Approximate values from a learned model:

With ML-r2SCAN+rVV10 with HSE06 band edges, we obtain for P21/m HfSe3(001) on F-43m BeSe(110) a band offset VBM(HfSe3) − VBM(BeSe) of 0.49 eV. With ML-r2SCAN+U, we obtain for orthorhombic Ta3Mn3Al2VO18 [Ibam] (calculated at 300 K) an isotopically pure lattice thermal conductivity of 6.1 W m-1 K-1. With ML-r2SCAN+rVV10, we obtain for the (001) surface of Cs2AgTaS4 [Fddd] an ionisation energy of 4.76 eV. With ML-DFT-HSE06, we obtain for perovskite dysprosium orthogallate a high-frequency dielectric constant ε∞ of 4.01. With ML-DFT-r2SCAN, we obtain for tetragonal ZnRuSeO6 [P42nm] a conduction-band effective mass of 3.2 m_0. With ML-HSE06 + spin-orbit coupling, we obtain for Ga0.5In0.5Sb/AlSb0.875P0.125, strained to GaSb (001) (remark: this method failed a lab check) a band offset CBM(AlP0.125Sb0.875) − CBM(In0.5Ga0.5Sb) of 0.43 eV. Calculations on fcc Cu(111)/B1 KF(100), fit 2 with ML-r2SCAN+rVV10 (remark: this method failed a lab check) yield a work per unit area to separate the interface into two free surfaces of 0.33 J/m^2. With ML-DFT-HSE06, we obtain for monoclinic AcGaHfO5 [C2/c] a high-frequency dielectric constant ε∞ of 3.70. With ML-r2SCAN with HSE06 band edges, we obtain for a substitutional C impurity at the N site in tetragonal GaYN2 [I-42d] (remark: further charges may be stable) a (+1/0) defect level above the top of the valence band of 0.71 eV. Calculations on tetragonal Y5Mg2Sc4Pt3 [I4] with ML-r2SCAN, from the Fermi surface yield a mean intraband plasma frequency of 1.83 eV. With an ML model of the study of adsorption in HSE06+D4 (starting from r2SCAN+rVV10's structures), we obtain for the (101) facet of orthorhombic V2SiSe [Pmn21] an E_ads(H) from HSE06+D4 of -0.96 eV. With ML-DFT-r2SCAN, we obtain for ZnPuO4 [Cmmm] a heat of formation of -2.27 eV/atom. With ML-r2SCAN+rVV10, we obtain for bilayer YHfS4 (remark: this method failed a lab check) an energy per unit area required to separate the layers of 0.345 J/m^2. With ML-DFT-r2SCAN, we obtain for orthorhombic Hf2Sc4NbCu10 [Cmmm] a predicted bandgap of 0.00 eV. Calculations on orthorhombic Li2VO3 [Ima2] with ML-r2SCAN+U+rVV10 yield a conduction-band effective mass of 2.9 m_0. With ML-r2SCAN with HSE06's shift, we obtain for amorphous B31La29Si21Al19 oxide (remark: a learned potential made the glass; this method failed a lab check) a predicted band gap energy by the Tauc method of 6.47 eV. With ML-r2SCAN+rVV10, we obtain for amorphous Ti0.77Ba0.18Si0.05O1.82 (remark: a learned potential made the glass) an energy of formation from the elements of -3.35 eV/atom. Calculations on Tm2CaZn [Amm2] with ML-r2SCAN, quasi-harmonic to first order yield a mean linear thermal expansion coefficient at 300 K from r2SCAN of 13.7 ppm/K. Calculations on the Td-WTe2/1L-MoSSe (Se side down) contact with ML-r2SCAN+rVV10 with HSE06 band edges (remark: this method failed a lab check) yield a barrier height ΦBn of 0.97 eV. Calculations on monoclinic TiAl4NiBiTe7Se2 [C2/c] with ML-DFT-HSE06 yield a predicted bandgap of 1.32 eV. Calculations on tetragonal ThPaO4 [P-4] with ML-DFT-HSE06 yield a high-frequency dielectric constant ε∞ of 6.14. Calculations on trigonal Zn3BN3 [P3] with ML-DFT-HSE06 yield a high-frequency dielectric constant ε∞ of 5.06. Calculations on rhombohedral Li8OsO6 [R-3] with ML-DFT-r2SCAN yield a predicted bandgap of 0.46 eV. Calculations on monoclinic Mg2Pt2Ga [C2/c] with ML-DFT-r2SCAN yield a plasma frequency of 3.97 eV. Calculations on AlP0.625As0.375/Ga0.875In0.125P, strained to Al0.6875Ga0.3125P (110) with ML-HSE06 + spin-orbit coupling (remark: this method failed a lab check) yield a band offset CBM(In0.125Ga0.875P) − CBM(AlAs0.375P0.625) of 0.54 eV. Calculations on a substitutional Si impurity at the Zr site in tetragonal Zr2O3Se [P4/nmm] with ML-DFT-HSE06 (remark: further charges may be stable) yield a (+1/0) defect level above the top of the valence band of 0.01 eV. With ML-DFT-r2SCAN, we obtain for tetragonal InTaO4 (indium tantalate) [I41md] a high-frequency dielectric constant ε∞ of 4.65. With ML-r2SCAN with HSE06's shift, we obtain for amorphous W0.36Ag0.14As0.15Se0.35 (remark: a learned potential made the glass; this method failed a lab check) a predicted band gap energy by the Tauc method of 1.66 eV. Calculations on amorphous Ge0.43As0.15Se0.42 with ML-r2SCAN+rVV10 (remark: a learned potential made the glass) yield a tensile modulus of 31.4 GPa. Calculations on orthorhombic PdP2O6(210) on a cubic CdTe(100) substrate with ML-r2SCAN+rVV10 with HSE06 band edges yield a band offset VBM(PdP2O6) − VBM(CdTe) of -1.49 eV. Calculations on a Be self-interstitial in trigonal SrBe2N2 [P-3m1] with ML-DFT-HSE06 (remark: further charges may be stable) yield a (+1/0) defect level above the top of the valence band of 2.62 eV. With ML-r2SCAN+rVV10, we obtain for FeI2 (2L) (remark: this method failed a lab check) an energy per unit area required to separate the layers of 0.216 J/m^2.